Task: estimate the ML-r2SCAN meta-GGA result for CaBe2Si2O7 (Pmn21).
Answer: largest shear thickness coupling k2 4.2 %

Task: estimate the ML-r2SCAN meta-GGA result for Zn3AlRhO6 (R3m).
Answer: largest shear thickness coupling k2 0.5 %

Task: estimate the ML-r2SCAN+rVV10 and r2SCAN result for Ba2B2S5 (P1).
Answer: largest shear thickness coupling k2 2.4 %

Q: What does ML-r2SCAN meta-GGA give for KIn2VN4 (P3121)?
A: The largest shear thickness coupling k2 is 3.0 %.